According to ML-r²SCAN, orthorhombic Hf1 In1 Mg1 (space group Cmcm) has a bare plasma frequency ωpl of 3.97 eV.

According to ML-r²SCAN, tetragonal Ba8 Hf3 O24 Sb4 (space group I4/mmm) (T/K = 300) has a lattice thermal conductivity κl in the absence of isotopic disorder of 4.9 W m-1 K-1.

At the ML-LDA level, a (0001)-oriented trigonal Au3 Co4 K3 surface (space group P-3m1) shows a surface formation energy of 0.27 J/m^2.

At the ML-r2SCAN with HSE06 band edges level, Au at the W position in tetragonal Li4 O5 W1 (space group I4/m) (remark: further charges may be stable) shows an E(-1/0) - E_VBM of 1.87 eV.

At the ML-r2SCAN+rVV10 level, a-Ge-Se-Te (27 at.% Se and 15 at.% Te, balance Ge) (remark: a learned potential made the glass) shows a formation energy per atom of 0.00 eV atom⁻¹.

According to ML-r²SCAN, cubic Fe1 Ni3 S4 (space group P-43m) has a bulk modulus B0 of 53 GPa.

At the ML-r2SCAN+rVV10 level, amorphous Si65Hf30Zr5 oxide (remark: a learned potential made the glass) shows a density ρ of 4.23 g/cc.

At the ML-r2SCAN+rVV10 level, monoclinic As5 Sb3 Ti3 Y2 Zr5 (space group C2) shows a bulk modulus B0 of 115 GPa.